Surrogate-model predictions

Crystal; Functional; Remark; W_sep [J m⁻²]
Pm-3m TmTl(110) on an I-42d CuInSe2(101) substrate; ML-predicted r2SCAN+rVV10; this method failed a lab check: work of separation; 1.66
Pm-3m Pd3Sn(111) on a Fm-3m Ag(111) substrate; ML-predicted r2SCAN+rVV10; -; 2.61
Pnnm FeP2(101) on a F-43m CuBr(100) substrate; ML-predicted r2SCAN+rVV10; -; 0.95
Pnma IrSi(011) on a Pm-3m Ba3SnO(100) substrate; ML-predicted r2SCAN+rVV10; -; 2.08
Pm-3m ZrRh3(111) on P42/mnm Ti2N(110); ML-predicted r2SCAN+rVV10; -; 4.52
Pnma TiSi(001) on a Pm-3m NdCd(110) substrate; ML-predicted r2SCAN+rVV10; -; 2.24
Pnma Co2Si(100) on a Fm-3m TaC(100) substrate; ML-predicted r2SCAN+rVV10; -; 4.35
Fm-3m Pt(110) on a Fddd Ag2SeO4(111) substrate; ML-predicted r2SCAN+rVV10; this method failed a lab check: work of separation; 1.81
R3m NiS(02-21) on a R-3m Bi2GeTe4(0001) substrate; ML-predicted r2SCAN+rVV10; this method failed a lab check: work of separation; 0.34
Co(0001)/orthorhombic perovskite-type LaScO3(001) interface; ML-predicted r2SCAN+rVV10; this method failed a lab check: a work of adhesion's change between two substrates; 1.54
I4/mmm Gd2BiO2(101) on a P6_3/mmc Be(10-11) substrate; ML-predicted r2SCAN+rVV10; -; 1.44
P-6m2 WC(10-10) on a Pm-3m Ni3Ge(110) substrate; ML-predicted r2SCAN+rVV10; -; 4.78
P4/nmm ZrS(001) on an I4mm BaSrTi2O6(110) [perovskite (100)] substrate; ML-predicted r2SCAN+rVV10; this method failed a lab check: work of separation; 0.77
Pnma HfSi(001) on a F-43m ZnS(111)A substrate; ML-predicted r2SCAN+rVV10; this method failed a lab check: work of separation; 1.3
Pm-3m TbHg(100) on a P6/mmm BaAg5(11-21) substrate; ML-predicted r2SCAN+rVV10; -; 2.19
RuAl(110) on Li2SiO3(100) (lithium metasilicate structure); ML-predicted r2SCAN+rVV10; this method failed a lab check: a work of adhesion's change between two substrates; 0.67
Fm-3m NaBr(100) on an I4_1/a BaMoO4(001) substrate; ML-predicted r2SCAN+rVV10; -; 0.33
P6_3/mmc MoTe2(0001) on a P4/nmm LiOH(001) substrate; ML-predicted r2SCAN+rVV10; -; 0.17
P-3m1 Ge2Sb2Te5(0001) on a F-43m AlSb(111)B substrate; ML-predicted r2SCAN+rVV10; -; 0.5
P4/mmm CoPt(101) on an I4/mmm Ba2ZnN2(101) substrate; ML-predicted r2SCAN+rVV10; this method failed a lab check: work of separation; 0.85
Zr(0001)/Ta-terminated TaN(10−11) (tungsten carbide type) interface; ML-predicted r2SCAN+rVV10; this method has passed no lab check, and failed one on pairs that react; 4.33
C2/c Pd5B2(201) on P63/mmc K3As(10-11); ML-predicted r2SCAN+rVV10; this method failed a lab check: work of separation; 1.37
R-3 Y6WO12(01-12) on Imma Ca3GeO(121); ML-predicted r2SCAN+rVV10; -; 1.41
P3_121 BaZnO2(01-12) on a F-43m LiZnP(110) substrate; ML-predicted r2SCAN+rVV10; -; 1.19
Pnma TiSi(001) on a C2/m NbSb2(10-1) substrate; ML-predicted r2SCAN+rVV10; -; 1.59
Fd-3m Pd13Te3(111) on a Fd-3m YIr2(111) substrate; ML-predicted r2SCAN+rVV10; -; 3.79
Ca(001)/rock salt-type SrO(001) interface; ML-predicted r2SCAN+rVV10; this method failed a lab check: a work of adhesion's change between two substrates; 0.6
P-3m1 Ta2C(10-10) on an Ibam SiSe2(110) substrate; ML-predicted r2SCAN+rVV10; this method failed a lab check: work of separation; 1.87
Fd-3m ScNi2(111) on a Pnnm CaBr2(110) substrate; ML-predicted r2SCAN+rVV10; this method failed a lab check: work of separation; 0.73
I4/mmm TiGa3(001) on a Fm-3m HfC(100) substrate; ML-predicted r2SCAN+rVV10; -; 2.2
Fm-3m Ag(100) on I-42d MgGeP2(101); ML-predicted r2SCAN+rVV10; this method failed a lab check: work of separation; 1.28
Ti(0001)/tugarinovite-type WO2(100) interface; ML-predicted r2SCAN+rVV10; this method has passed no lab check, and failed one on pairs that react; 3.79